# Approximate values from a learned model

We ran ML-DFT-r2SCAN on Hf2Ni2GaAs (I-42d, tetragonal) (remark: without LO-TO splitting) and found that its highest zone-center phonon is 267 cm⁻¹.

When Cs8Y3Ga21Bi2Sb30 (P-1, triclinic) is calculated with ML-r2SCAN+rVV10 (remark: without LO-TO splitting), the highest zone-center phonon is 244 cm⁻¹.

When KSi2N3 (Cmc2_1, orthorhombic) is calculated with ML-DFT-r2SCAN (remark: without LO-TO splitting), the highest zone-center phonon is 1107 cm⁻¹.

When NaScH2As2O8 (C2/c) is calculated with ML-DFT-r2SCAN (remark: without LO-TO splitting), the highest zone-center phonon is 3322 cm⁻¹.